Machine-learning estimates, not calculations

* cubic MgAu(111)/cubic YIr2(111) interface: estimated r²SCAN+rVV10 ideal work of separation 3 J m-2
* tetragonal TaO2(100)/hexagonal MoN(11-20) interface: estimated r²SCAN+rVV10 ideal work of separation 2.58 J m-2
* orthorhombic Pd3Te2(021)/hexagonal LaGa2(0001) interface: estimated r²SCAN+rVV10 ideal work of separation 2.7 J m-2
* tetragonal LaOF(001)/orthorhombic LaOS(201) interface: estimated r²SCAN+rVV10 ideal work of separation 1.32 J m-2
* Aem2 Ta3S2(010) on Pm-3m NbRh3(110): estimated r²SCAN+rVV10 ideal work of separation 1.9 J m-2
* hexagonal VB2(10-11)/hexagonal Si3N4(10-10) interface: estimated r²SCAN+rVV10 (remark: this method failed a lab check: work of separation) ideal work of separation 2.67 J m-2
* Pm-3n V3Si(100) on Fm-3m NdTe(100): estimated r²SCAN+rVV10 ideal work of separation 2.58 J m-2
* cubic DyH2(110)/cubic SrF2(111) interface: estimated r²SCAN+rVV10 (remark: this method failed a lab check: work of separation) ideal work of separation 0.48 J m-2
* monoclinic Pd7Se2(100)/tetragonal TiSb2(112) interface: estimated r²SCAN+rVV10 ideal work of separation 2.61 J m-2
* monoclinic Ta6S(001)/fcc Ag(110) interface: estimated r²SCAN+rVV10 ideal work of separation 3.26 J m-2
* orthorhombic Mo2C(010)/apatite Ca5P3O12F(10-11) interface: estimated r²SCAN+rVV10 (remark: this method failed a lab check: work of separation) ideal work of separation 1.28 J m-2
* bcc Mo(111)/orthorhombic Y3TaO7(110) interface: estimated r²SCAN+rVV10 (remark: this method failed a lab check: work of separation) ideal work of separation 1.94 J m-2
* cubic Mo3Si(110)/rhombohedral RbHoSe2(10-11) interface: estimated r²SCAN+rVV10 (remark: this method failed a lab check: work of separation) ideal work of separation 1.57 J m-2
* fcc Cu(110)/tetragonal CuAlSe2(110) interface: estimated r²SCAN+rVV10 (remark: this method failed a lab check: work of separation) ideal work of separation 1.31 J m-2
* cubic CdS(100)/cubic Ba2MgWO6(100) interface: estimated r²SCAN+rVV10 ideal work of separation 1.2 J m-2
* WC-type ZrTe(10-10)/hexagonal KSnAs(10-10) interface: estimated r²SCAN+rVV10 (remark: this method failed a lab check: work of separation) ideal work of separation 0.49 J m-2
* P63/mmc AuSn(10-10) on Fm-3m MgO(100): estimated r²SCAN+rVV10 (remark: this method failed a lab check: work of separation) ideal work of separation 0.41 J m-2
* CsCl-type TmTl(111)/fcc Ag(111) interface: estimated r²SCAN+rVV10 ideal work of separation 1.86 J m-2
* CsCl-type PrCd(100)/cubic SrZrO3(100) interface: estimated r²SCAN+rVV10 (remark: this method failed a lab check: work of separation) ideal work of separation 1.64 J m-2
* bcc Li(100)/A15 Cr3Si(100) interface: estimated r²SCAN+rVV10 ideal work of separation 2.11 J m-2
* trigonal Ni2In3(10-10)/orthorhombic Pt2Ge3(001) interface: estimated r²SCAN+rVV10 ideal work of separation 2.25 J m-2
* hexagonal WC(10-11)/A15 Nb3Te(100) interface: estimated r²SCAN+rVV10 ideal work of separation 4.23 J m-2
* Cmcm ZrSi(111) on I4/mcm Co2B(101): estimated r²SCAN+rVV10 ideal work of separation 3.7 J m-2
* orthorhombic PtGe2(110)/hexagonal Hf(0001) interface: estimated r²SCAN+rVV10 ideal work of separation 3.42 J m-2